{"compound": "monoclinic Rb₂W₂O₇", "space_group": "P2₁/c, monoclinic", "method": "ML-r²SCAN + SOC", "conduction spin splitting [meV]": 0.0}
{"compound": "pekovite (SrSi₂B₂O₈)", "method": "ML-r²SCAN + SOC", "conduction spin splitting [meV]": 0.0}